Task: estimate the ML-r2SCAN+rVV10 result for K2Sc4SnS9 [Pm].
Answer: valence band DOS mass 2.1 m0

Q: What does ML-r2SCAN+rVV10 give for HfW2O8 [P-31c]?
A: The valence band DOS mass is 14 m0.

Task: estimate the ML-r2SCAN result for K<sub>6</sub>U<sub>5</sub>O<sub>15</sub>(AsO<sub>4</sub>)<sub>2</sub> [P2<sub>1</sub>/c, #14].
Answer: valence band DOS mass 7 m0

Task: estimate the ML-r2SCAN+rVV10 result for K<sub>2</sub>ReO<sub>2</sub>Br<sub>4</sub> [C2/m, #12].
Answer: valence band DOS mass 8 m0

Q: What does ML-r2SCAN+U give for Li<sub>2</sub>Ni<sub>3</sub>O<sub>8</sub> (lithium nickel oxide) [C2/m, #12]?
A: The valence band DOS mass is 6 m0.

Q: What does ML-r2SCAN give for HgSbO<sub>3</sub> [P-31m, #162]?
A: The valence band DOS mass is 2.2 m0.

Task: estimate the ML-r2SCAN+rVV10 result for MgEuCl<sub>4</sub> (magnesium europium chloride) [P2/m, #10].
Answer: valence band DOS mass 25 m0

Task: estimate the ML-r2SCAN result for alpha-PbBiVO<sub>5</sub>.
Answer: valence band DOS mass 3.0 m0

Task: estimate the ML-r2SCAN+rVV10 result for Lu<sub>3</sub>V<sub>4</sub>Si<sub>4</sub>Ag<sub>3</sub>O<sub>20</sub> [C2/c, #15].
Answer: valence band DOS mass 10 m0

Task: estimate the ML-r2SCAN+rVV10 result for Cs4Tl2SnGe3S8 [Cm].
Answer: valence band DOS mass 4 m0

Q: What does ML-r2SCAN+U give for Sr3SmCoO6 [R-3c]?
A: The valence band DOS mass is 8 m0.

Task: estimate the ML-r2SCAN+U result for BaFe<sub>2</sub>V<sub>2</sub>O<sub>8</sub> (barium iron vanadium oxide) [Pmma, #51].
Answer: valence band DOS mass 14 m0